{"formula": "Zn0.0625Cd0.4375Mg0.5Se/Hg0.625Cd0.375Te on CdTe(001)", "xc": "ML-HSE06 + SOC", "remark": "this method failed a lab check", "electron barrier from the first layer into the second [eV]": -0.6}